Estimates for ideal, clean interfaces

crystal  theory  remark  interfacial work of separation [J m⁻²]
P42/nmc ZrO2(101) on I41/amd LuVO4(100)  ML-predicted r2SCAN+rVV10  -  1.37
Pm-3m ZrRu(110) on I-42m Zr3GeO8(101)  ML-predicted r2SCAN+rVV10  this method failed a lab check: work of separation  2.63
SrZnO2(001) on Sm2O2Te(101)  ML-predicted r2SCAN+rVV10  -  1.23
NbAu2(10-10) on MnIr(110)  ML-predicted r2SCAN+rVV10  -  4.55
Cu3Au(111)–NaCl(001) interface  ML-predicted r2SCAN+rVV10  this method failed a lab check: a work of adhesion's change between two substrates  0.44
SnTe(100) on ZnIn2Te4(001)  ML-predicted r2SCAN+rVV10  -  0.63
I4/m Hf5Te4(110) on I4/mmm VNi3(001)  ML-predicted r2SCAN+rVV10  -  2.52
Na(100) on TiRu(110)  ML-predicted r2SCAN+rVV10  -  1.33
Ta2Ni(110) on hexagonal BN(0001)  ML-predicted r2SCAN+rVV10  this method failed a lab check: work of separation  1.22
Pnnm CuSe2(001) on P-3m1 ThCu2P2(10-11)  ML-predicted r2SCAN+rVV10  this method failed a lab check: work of separation  1.14
NbSe3(10-1) on AgScSe2(0001)  ML-predicted r2SCAN+rVV10  this method failed a lab check: work of separation  0.62
HoAs(100) on NdB3O6(10-1)  ML-predicted r2SCAN+rVV10  this method failed a lab check: work of separation  0.72
Be(10-11) on Sc5Si3(0001)  ML-predicted r2SCAN+rVV10  -  2.56
MnAs(10-10) on ScPd3(111)  ML-predicted r2SCAN+rVV10  -  2.28
BaNiO3(11-20) on SnSe(010) [Cmcm]  ML-predicted r2SCAN+rVV10  -  0.78
Ca(100) on LaN(100)  ML-predicted r2SCAN+rVV10  this method failed a lab check: work of separation  1.29
TaAs(103) on Nd2O2Se(0001)  ML-predicted r2SCAN+rVV10  this method failed a lab check: work of separation  1.06
YIr2(111) on hexagonal BN(0001)  ML-predicted r2SCAN+rVV10  this method failed a lab check: work of separation  0.91
Pm-3n Nb3Sn(110) on P63/mmc Ti3SiC2(0001)  ML-predicted r2SCAN+rVV10  -  5.09
Fd-3m LuIr2(111) on Fd-3m YRh2(111)  ML-predicted r2SCAN+rVV10  -  5.06
CaO2(001) on RbI(100)  ML-predicted r2SCAN+rVV10  -  0.25
KZnF3(100) on CaCl2(010)  ML-predicted r2SCAN+rVV10  -  0.83
MgWO4(010) on ScNbO4(010)  ML-predicted r2SCAN+rVV10  -  1.68
Ti5Si3(10-10) on CaO(100)  ML-predicted r2SCAN+rVV10  this method failed a lab check: work of separation  1.31
I4/mmm WSi2(110) on Pm-3m LaMg(110)  ML-predicted r2SCAN+rVV10  -  2.77
Zr5Te4(110) on Pd7Se2(001)  ML-predicted r2SCAN+rVV10  -  1.82
Hf5Al3N(10-10) on CaGeN2(001)  ML-predicted r2SCAN+rVV10  this method failed a lab check: work of separation  2.62
Cd(0001) on NbB(111) (CrB structure)  ML-predicted r2SCAN+rVV10  this method has passed no lab check, and failed one on pairs that react  2.1
Zr3O(0001) on Mo3Si(110)  ML-predicted r2SCAN+rVV10  -  4.41
Cmcm FeAl6(001) on P-31m CdAs2O6(10-11)  ML-predicted r2SCAN+rVV10  this method failed a lab check: work of separation  3.09
BiTi8O7(010) on LaP(100)  ML-predicted r2SCAN+rVV10  this method failed a lab check: work of separation  1.01
LaZn(100) on Li3As(0001)  ML-predicted r2SCAN+rVV10  this method failed a lab check: work of separation  1.09